Estimates, from a fitted model

# ML-estimated Debye temperature [K]; ML-estimated volume modulus [GPa]; ML-estimated highest phonon frequency [wavenumbers]; ML-estimated rigidity modulus [GPa]
Cu3Se4I2 = 176 30.9 230 14
tetragonal TiSnRh2 [#139] = 351 189 239 80
BaRuSi3 = 348 81 405 51
AuNiPdCo = 279 178 251 56
CeSiAu = 250 91 297 45
Rh3Sb14 = 235 80 207 38
F2 = 157 4.01 1108 3.5
La3Ir = 144 43.3 140 15
SrSi2Pt = 318 103 392 49
Hf3Sn13Rh4 = 258 106 210 51
Yb3Fe5O12 = 477 155 705 67
monoclinic InGeIr [#14] = 273 149 256 60
PrBNi3 = 331 136 554 56
Ba0.22Sr0.78Pb3 = 133 36.4 131 17
GaSbTe = 208 34.0 238 22
Y2Co = 199 50.1 183 14
RbLa2AgS4 = 233 46.3 283 23
tetragonal Ta4Cd20Bi [#87] = 192 75 182 32
TbPd2As2 [I4/mmm] = 252 106 261 38
DyGe2S4 = 275 47.8 370 26
Sr3Sn2Ag2Te8 = 164 32.7 167 14
CoS4Sb2 = 218 32.1 355 15
TiSc2W = 282 93 255 39
Pr5Mg3 = 185 33.6 187 17
Ti3Al0.31Ga0.69 = 446 112 326 57
Sr2Mg2As3 = 305 46.6 282 34
Zn2SeO4 = 306 53 820 23
Li2.85Na0.15P = 596 32.8 477 32
Ti5In2Al = 355 108 347 53
FePtF6 = 270 25.4 596 24
Sb3Pt8 = 208 199 192 47
MnMg = 360 58 289 35